These calculated values have been blurred a little, so none is exact

Q: What does approximate HSE06 give for a complex of the Nb_Ti substitutional defect and Ga on the Ti sublattice at nearest-neighbour separation in rutile TiO2 in P42/mnm (remark: sensitive to the host's soft mode)?
A: The binding energy (positive if they attract) (Ga_Ti(-1) + Nb_Ti(0) → Ga_Ti–Nb_Ti(-1)) is -0.17 eV.

Q: What does approximate HSE06 give for beryllium on the indium site paired with zinc at an indium site in zinc-blende InP in F-43m (remark: the host may rearrange around Be_In–Zn_In(0))?
A: The E_B (neutral) is 0.77 eV.

Q: What does approximate HSE06 give for the first-neighbour pair formed by substitutional In on the Si site and the As_Si substitutional defect in diamond cubic Si in Fd-3m?
A: The binding energy in the neutral charge state is 2 eV.

Q: What does approximate HSE06 give for the La_Hf-Y_Hf complex in HfZrO4 in Pc (an ordered alloy)?
A: The binding energy (positive if they attract) (La_Hf(0) + Y_Hf(0) → La_Hf–Y_Hf(0)) is 0.75 eV.

Task: estimate the approximate HSE06 result for a nearest-neighbor pair of a vacancy on the C site and As on the C site in C in Fd-3m.
Answer: complex binding energy with E_F at mid-gap 8.12 eV

Task: estimate the approximate HSE06 result for a complex of a vacant O site and a H_i interstitial in α-Al2O3 in R-3c.
Answer: defect-pair binding energy for v_O(+2) + H_i(+1) → v_O–H_i(+3) 0.08 eV

Task: estimate the approximate HSE06 result for Ca replacing an Y atom paired with a missing Y atom in cubic Y2O3 in Ia-3.
Answer: fixed-charge binding energy for Ca_Y(-1) + v_Y(-2) → Ca_Y–v_Y(-3) -0.39 eV

Q: What does approximate HSE06 give for S in place of one C atom beside substitutional P on the C sublattice in 4H-SiC?
A: The binding energy (positive if they attract) (Fermi level at the valence band's top) is -1.11 eV.

Task: estimate the approximate HSE06 result for a complex of carbon in place of one oxygen atom and lanthanum replacing a hafnium atom in monoclinic HfO2.
Answer: charge-neutral pair binding energy 3.79 eV

Task: estimate the approximate HSE06 result for As replacing a N atom next to a F atom at an interstitial site in wurtzite GaN (remark: As_N–F_i can rearrange into a lower defect; F_i can rearrange into a lower defect).
Answer: binding energy (positive if they attract) (between neutral defects) 0.68 eV

Task: estimate the approximate HSE06 result for O substituting for As next to Sn replacing a Ga atom in zinc-blende GaAs.
Answer: equilibrium binding energy at mid-gap 0.43 eV

Q: What does approximate HSE06 give for a complex of Al in place of one B atom and a Si atom occupying a B site in bulk hexagonal BN?
A: The binding energy associated with Al_B(0) + Si_B(+1) → Al_B–Si_B(+1) is 0.4 eV.

Task: estimate the approximate HSE06 result for a vacant O site beside Al at a Ga site in β-Ga2O3.
Answer: energy released by the reaction Al_Ga(0) + v_O(0) → Al_Ga–v_O(0) -0.01 eV

Task: estimate the approximate HSE06 result for Li on the Mg site paired with Sc in place of one Mg atom in MgO in Fm-3m.
Answer: binding energy when E_F lies at mid-gap 0.39 eV

Task: estimate the approximate HSE06 result for an extra H atom between lattice sites and a single Si vacancy on neighbouring sites in α-quartz SiO2.
Answer: binding energy (positive if they attract) (v_Si(-1) + H_i(+1) → v_Si–H_i(0)) 3.92 eV

Q: What does approximate HSE06 give for As replacing a Si atom next to an As atom occupying a Si site in zinc-blende SiGe in F-43m (an ordered alloy) (remark: As_Si–As_Si(+2) can rearrange into a lower defect; As_Si–As_Si can rearrange into a lower defect)?
A: The complex binding energy with E_F at mid-gap is -0.6 eV.

Q: What does approximate HSE06 give for a single O vacancy directly beside a vacancy on the O sublattice in wurtzite BeO?
A: The binding energy of the complex formed via v_O(0) + v_O(0) → v_O–v_O(0) is 0.11 eV.

Task: estimate the approximate HSE06 result for a complex of a C_O substitution and fluorine replacing an oxygen atom in monoclinic ZrO2.
Answer: binding energy with pair and constituents neutral 2.47 eV

Q: What does approximate HSE06 give for the nearest-neighbour configuration of substitutional Ge on the In site and W substituting for In in bixbyite In2O3?
A: The binding energy with the Fermi level at the host's own trapped hole's level is -0.68 eV.

Task: estimate the approximate HSE06 result for the V_F defect adjacent to interstitial H in CaF2 in Fm-3m.
Answer: complex binding energy with E_F at the host's own trapped hole's level -0.12 eV

Q: What does approximate HSE06 give for N replacing a P atom beside a N atom occupying a P site in zinc-blende GaP in F-43m?
A: The reaction energy gain for N_P(0) + N_P(0) → N_P–N_P(0) is 0.25 eV.

Task: estimate the approximate HSE06 result for a C atom occupying a Ge site next to N in place of one Ge atom in germanium.
Answer: binding energy for C_Ge(0) + N_Ge(-1) → C_Ge–N_Ge(-1) 0.4 eV

Task: estimate the approximate HSE06 result for Zn on Al's site next to a vacancy of Al in wurtzite AlN (remark: Zn_Al–v_Al can rearrange into a lower defect; v_Al can rearrange into a lower defect).
Answer: binding energy of the pair in charge state -2 -0.08 eV

Task: estimate the approximate HSE06 result for substitutional Al on the Si sublattice paired with P in place of one Si atom in orthorhombic Si2N2O.
Answer: charge-conserving binding energy for Al_Si(-1) + P_Si(-1) → Al_Si–P_Si(-2) -0.22 eV